Machine-learning estimates, not calculations

Task: estimate the ML-estimated r2SCAN+rVV10 result for CaZnF4(001) covered by LaCuO3(01-12) (remark: this method failed a lab check: work of separation).
Answer: work of separation 1.36 J/m²

Task: estimate the ML-estimated r2SCAN+rVV10 result for HfN(100) covered by TiB(001).
Answer: work of separation 4.49 J/m²

Task: estimate the ML-estimated r2SCAN+rVV10 result for Ag(110) covered by YPt3(110).
Answer: work of separation 3.57 J/m²

Task: estimate the ML-estimated r2SCAN+rVV10 result for LaCuOS(001) covered by GaP(110).
Answer: work of separation 0.98 J/m²